To the reader: each result here is what a machine-learned model estimates the named functional would give, not a calculation or measurement. Some random noise has been added.

What does ML-predicted HSE06 hybrid DFT give for the Eb for neutral pair from neutral constituents (> 0 is attractive) of interstitial Au next to interstitial O in diamond-cubic Ge (Fd-3m)? about 0.4 eV.
ML-predicted r2SCAN meta-GGA puts the relaxed work of separation for a film of Cr(110) on NbB(111) with B at a dose of 3.2e14 cm^-2 at the interface (remark: not checked against measurements) at about 5.3 J m⁻².
For the Nb interstitial added to the MgV cluster in Ge (remark: all defects neutral), the ML-predicted HSE06 hybrid DFT stepwise interstitial binding energy is 2.61 eV.
The ML-predicted r2SCAN meta-GGA number for the relaxed adhesion energy (work per area to split the interface, minimized over which surface keeps the impurity) of the Al$_{3}$Sc(111)/ZrC(001) interface with H at 6.8 atoms per nm² (remark: not checked against measurements) is 1.30 J m⁻².
The binding energy E$_{b}$ (positive means attraction) for neutral defects for H$_{i}$–Te$_{O}$ in bromellite (beryllia), according to ML-predicted HSE06 hybrid DFT, is about -0.6 eV.
The entry for the NbGe$_{2}$/Si(100) heterointerface hosting the Na interstitial (remark: an idealized interface) records the ML-predicted r2SCAN meta-GGA energy of segregation (dopant at the optimal interface site minus dopant in the semiconductor) as about -1.4 eV.
